Estimates for ideal, clean interfaces

According to estimated r2SCAN+rVV10, the Be(0001) [P6$_3$/mmc]/Cu(110) [Fm$\bar{3}$m] interface has a work of separation of 3.24 J/m².
According to estimated r2SCAN+rVV10, the MgB$_4$(101) [Pnma]/KCl(100) [Fm$\bar{3}$m] interface has a work of separation of 0.58 J/m².
According to estimated r2SCAN+rVV10, the ThGe(100) [Fm$\bar{3}$m]/InTe(100) [Fm$\bar{3}$m] interface has a work of separation of 1.23 J/m².
According to estimated r2SCAN+rVV10, Ca(001) deposited on baryte-structured BaSO$_4$(100) (remark: this method failed a lab check: a work of adhesion's change between two substrates) has a work of separation of 0.97 J/m².
According to estimated r2SCAN+rVV10, Ni(001) deposited on MnP-structured NiGe(111) (remark: this method has passed no lab check, and failed one on pairs that react) has a work of separation of 3.68 J/m².
According to estimated r2SCAN+rVV10, the Ni$_3$Si(100) [Pm$\bar{3}$m]/GeO$_2$(10$\bar{1}$1) [P3$_1$21] interface (remark: this method failed a lab check: work of separation) has a work of separation of 2.6 J/m².
At the estimated r2SCAN+rVV10 level, the HfRu(100) [Pm$\bar{3}$m]/BaMoO$_3$(100) [Pm$\bar{3}$m] interface shows a work of separation of 3.36 J/m².
At the estimated r2SCAN+rVV10 level, P21/c MoO2(010) on Cmc21 Ca3Ti2O7(110) (remark: this method failed a lab check: work of separation) shows a work of separation of 0.9 J/m².
At the estimated r2SCAN+rVV10 level, the Pt$_2$Si(101) [I4/mmm]/V$_2$O$_5$(001) [P2$_1$/m] interface (remark: this method failed a lab check: work of separation) shows a work of separation of 0.78 J/m².
According to estimated r2SCAN+rVV10, the Sr$_3$As$_4$(110) [Fdd2]/Na$_3$AgO$_2$(110) [Ibam] interface has a work of separation of 1.13 J/m².
At the estimated r2SCAN+rVV10 level, the CrO$_2$(110) [P4$_2$/mnm]/TaB$_2$(10$\bar{1}$1) [P6/mmm] interface shows a work of separation of 1.89 J/m².
According to estimated r2SCAN+rVV10, Li(110) on OsO2(101) (rutile structure) (remark: this method has passed no lab check, and failed one on pairs that react) has a work of separation of 2.86 J/m².